Estimates from a network trained on simulations for possibly hypothetical materials (not simulated directly):

When GaAs0.4375Sb0.5625/Hg0.4375Cd0.5625S0.625Se0.375 on GaSb(001) is calculated with ML-HSE06 + spin-orbit coupling (remark: this method failed a lab check), the valence-band edge of GaAs0.4375Sb0.5625 above that of Hg0.4375Cd0.5625S0.625Se0.375 is 1.10 eV.

When the (110) surface plane of monoclinic CdCrTiLa2O9 [#14] (from the bulk band edges) is calculated with ML-HSE06 hybrid DFT, the E_vac − E_VBM is 7.30 eV.

We ran ML-r2SCANh on monoclinic Sc4GeO8 [#12] (remark: without LO-TO splitting) and found that its ω_max(Γ) is 739 cm⁻¹.

We ran ML-HSE06 hybrid DFT on triclinic NdV2P4O14 [#2] (remark: 4f levels left out) and found that its predicted energy gap is 1.40 eV.

When the Hf3Ge2(110) (P4/mbm)/YPtSb(110) (F-43m) interface is calculated with ML-r2SCAN+rVV10 (remark: this method failed a lab check), the separation work is 2.77 J/m^2.

We ran ML-DD-r2SCANH with spin-orbit coupling on orthorhombic GaAg2LaSe4 [#23] and found that its predicted energy gap is 0.90 eV.

We ran ML-r2SCAN with HSE06 band edges on a Nd(Sc) center in orthorhombic scandium(III) telluride [#70] (Δμ at the growth limit of lowest defect ΔHf) (remark: further charges may be stable) and found that its formation energy with the Fermi level at midgap is 0.44 eV.

We ran ML-r2SCAN meta-GGA on the (001) surface plane of tetragonal Co2AgSc3 [#123] and found that its DFT-r2SCAN NH3 adsorption energy is -1.00 eV.